Approximate values: calculated results with some random noise added.

With exchange and correlation described by approximate r2SCAN+rVV10 with HSE06 band edges, the Schottky barrier height for electrons for a film of PtCoO₂(0001) [R3̄m] on LaCuOS(001) [P4/nmm] (remark: this method failed a lab check: a barrier's change between two metals on one substrate) is about 2.1 eV.
For Hf on Si's site next to Mg on Si's site in alpha-quartz SiO2 (P3221) (remark: the host may rearrange around Hf_Si–Mg_Si(0); the host may rearrange around Mg_Si(0)), the association energy (neutral defects, energy cost of separating the pair) expected from approximate HSE06 is 1.7 eV.
Modelling Fe replacing Al, Ga or In at the interface of In₀.₅Al₀.₅P grown on (001) In₀.₅Ga₀.₅P (1.55×10¹⁴ per cm²) with approximate HSE06, one finds that the band offset shift (In₀.₅Al₀.₅P − In₀.₅Ga₀.₅P) is 0.01 eV.
What does approximate r2SCAN give for the migration barrier ΔEm in all three dimensions (upper limit) of arsenic diffusing interstitially in zirconia (ZrO₂) (P2₁/c, no. 14, monoclinic, q = -1)? about 2.8 eV.
With approximate r2SCAN, the maximum E_saddle among steps that move the dopant for diffusion of oxygen-site nitrogen via oxygen vacancies in alumina (Al₂O₃) (R3̄c, no. 167, corundum, q = -1) (remark: At the highest saddle the closed shell isn't the lowest electronic state) is about 4.69 eV.
Note on an IrGe/AlGaN₂(0001̄) Schottky contact (remark: this method failed its lab check): Schottky barrier height for electrons with approximate r2SCAN with HSE06 band edges is about 2.72 eV.
Turning to In0.125Al0.875As0.375Sb0.625/GaSb on GaSb(001), the approximate HSE06 with spin–orbit coupling Ec(GaSb) - Ec(In₀.₁₂₅Al₀.₈₇₅As₀.₃₇₅Sb₀.₆₂₅) amounts to -0.36 eV.
For Au migration by the interstitial mechanism in WS2 (P63/mmc, bulk 2H, charge +1) (remark: r2SCAN's barrier changed by -0.10 eV from the smaller supercell to the larger, so it may not be converged in the cell's size), we find the approximate r2SCAN ΔEm for migration in the (0 0 1) plane to be about 0.1 eV.
With the approximate r2SCAN functional, the maximum E_saddle among steps that move the dopant for diffusion of oxygen-site sulfur via oxygen vacancies in lanthanum oxide (La₂O₃) (P3̄m1, no. 164, hexagonal, q = 0) (remark: At the highest saddle the closed shell isn't the lowest electronic state; In r2SCAN a state with 2 unpaired electrons is lower at the lowest form or the saddle, and no path was calculated in it) works out to 2.34 eV.
Within the approximate r2SCAN approximation, the association energy ((V_O–V_O)⁻ formed from V_O⁻ + V_O⁰, energy cost of separating the pair) for the vacancy–vacancy complex (VO–VO) in monoclinic hafnium oxide (P2₁/c, no. 14) takes the value about 0.51 eV.
Next is the vacancy–carbon complex (VN–CN) in gallium nitride (GaN), where approximate HSE06 puts the (2+/0) level relative to the valence band maximum at about 0.6 eV.
Approximate HSE06 puts the metastable (2+/+) level's depth below the conduction band minimum for Mg on Zn's site next to a vacancy of O in wurtzite ZnO (P63mc) at 0.8 eV.
